A fitted model's guesses for real and hypothetical materials (not first-principles results).

In7Bi3 (space group Cmmm) / ML-r²SCAN+rVV10 / ω$_p$: 5.94 eV